compound & functional & remark & formation energy per atom (E$_{form}$) [eV/atom] \\
\hline
a-C$_{79}$H$_{21}$ (at.%, ρ = 3.156 g/cm³) & ML-r²SCAN+rVV10 & a learned potential made the glass & 0.46 \\
amorphous Zr41Sn32In27 oxide & ML-r²SCAN+rVV10 & a learned potential made the glass & -2.56 \\
amorphous 31.6P$_2$O$_5$·47.4SiO$_2$·21.1ZnO & ML-r²SCAN+rVV10 & a learned potential made the glass & -2.50 \\
amorphous Si67Ti19Al14 oxide & ML-r²SCAN+rVV10 & a learned potential made the glass & -3.04 \\
amorphous 38.6GeO$_2$·30.7TiO$_2$·13.6In$_2$O$_3$·17ZnO & ML-r²SCAN+rVV10 & a learned potential made the glass & -2.18 \\
a-Ga$_5$P$_{28}$Te$_{67}$ & ML-r²SCAN+rVV10 & a learned potential made the glass & 0.12 \\
a-Ti$_{17}$S$_{83}$ & ML-r²SCAN+rVV10 & a learned potential made the glass & -0.49 \\
amorphous 65ZnO·35HfO$_2$ & ML-r²SCAN+rVV10 & a learned potential made the glass & -2.48 \\
amorphous Sn72Ga17Hf11 oxide & ML-r²SCAN+rVV10 & a learned potential made the glass & -1.99 \\
a-Ge$_{15}$Si$_{24}$Sb$_{35}$Te$_{26}$ & ML-r²SCAN+rVV10 & a learned potential made the glass & 0.11 \\
Mo$_{87}$Lu$_{13}$ metallic glass & ML-r²SCAN & a learned potential made the glass & 0.30 \\
amorphous Al48As28In24 oxide & ML-r²SCAN+rVV10 & a learned potential made the glass & -2.41 \\
a-Si$_{0.44}$B$_{0.41}$Zr$_{0.08}$Al$_{0.07}$O$_{0.898}$N$_{0.574}$ & ML-r²SCAN+rVV10 & a learned potential made the glass & -2.09 \\
a-(ZnO)$_{0.92}$(ZrO$_2$)$_{0.08}$ & ML-r²SCAN+rVV10 & a learned potential made the glass & -1.76 \\
a-Ge$_{40}$Se$_{21}$S$_{39}$ & ML-r²SCAN+rVV10 & a learned potential made the glass & -0.22 \\
a-Al$_{87}$H$_{13}$ (ρ = 2.505 g/cm³) & ML-r²SCAN+rVV10 & a learned potential made the glass & 0.13 \\
a-(TiO$_2$)$_{0.73}$(SiO$_2$)$_{0.27}$ & ML-r²SCAN+rVV10 & a learned potential made the glass & -3.18 \\
amorphous Ta67B22Si11 & ML-r²SCAN & a learned potential made the glass & -0.23 \\
Co$_{57}$Fe$_{30}$P$_{13}$ metallic glass & ML-r²SCAN & a learned potential made the glass & -0.06 \\
a-Si$_3$Te$_{53}$Se$_{44}$ & ML-r²SCAN+rVV10 & a learned potential made the glass & 0.08 \\
a-Hf$_{0.85}$Lu$_{0.15}$O$_{1.283}$N$_{0.428}$ & ML-r²SCAN+rVV10 & a learned potential made the glass & -3.21 \\
a-(Ta$_2$O$_5$)$_{0.835}$(GeO$_2$)$_{0.165}$ & ML-r²SCAN+rVV10 & a learned potential made the glass & -2.92 \\
amorphous Sn44B43Sr13 oxide & ML-r²SCAN+rVV10 & a learned potential made the glass & -2.24 \\
amorphous 66.3SiO$_2$·23.2BaO·10.5B$_2$O$_3$ & ML-r²SCAN+rVV10 & a learned potential made the glass & -2.99 \\
a-Sb$_{11}$Te$_{83}$Se$_6$ & ML-r²SCAN+rVV10 & a learned potential made the glass & 0.08 \\
amorphous 52.3Bi$_2$O$_3$·34.6Ta$_2$O$_5$·13.1HfO$_2$ & ML-r²SCAN+rVV10 & a learned potential made the glass & -2.29 \\
amorphous W63Al31Hf6 & ML-r²SCAN & a learned potential made the glass & 0.19 \\
a-Zn$_{39.6}$Ta$_{4.6}$Al$_{1.8}$O$_{53.9}$ & ML-r²SCAN+rVV10 & a learned potential made the glass & -1.87 \\
amorphous 40.1Al$_2$O$_3$·35SiO$_2$·19HfO$_2$·5.8Ta$_2$O$_5$ & ML-r²SCAN+rVV10 & a learned potential made the glass & -3.18 \\
Fe$_{72}$Co$_{17}$B$_{11}$ metallic glass & ML-r²SCAN & a learned potential made the glass & 0.06 \\
amorphous 68.4MgO·31.6Ta$_2$O$_5$ & ML-r²SCAN+rVV10 & a learned potential made the glass & -3.04 \\
a-(Nb$_2$O$_5$)$_{0.94}$(Y$_2$O$_3$)$_{0.06}$ & ML-r²SCAN+rVV10 & a learned potential made the glass & -2.90 \\